Within ML-PBEsol, As2Ca2La6N2Sb3 (Cmm2) is found to have a room-temperature resistivity of 114 uOhm cm.

Within ML-r2SCAN+rVV10, Sc5As4S (Immm) is found to have a shear modulus of 67 GPa.

Within ML-HSE06, ThTe3As3Pt2 (R-3m) is found to have a predicted bandgap of 0.00 eV.

Within ML-r2SCAN with HSE06 band edges, Er on the Ti site (Er_Ti) in erbium titanium selenide Er2TiSe5 (C2) (at the chemical potential limit most favorable to the defect) (remark: further charges may be stable) is found to have a formation energy ΔEf with the Fermi level at the center of the bandgap of 0.64 eV.